Output of a DFT surrogate for known or invented materials (not calculations)

ML-r2SCAN meta-GGA gives the (101) surface of Sr2Ca2Zn (C2) an electron work function of 2.73 eV.
ML-r2SCAN with HSE06 band edges predicts that a Br substitutional on O (Br_O) in trigonal ordered Ge0.5Si0.5O2 (P3_121, trigonal) (optimal growth conditions for forming the defect) (remark: further charges may be stable) has a formation energy with the Fermi level at midgap of 1.87 eV.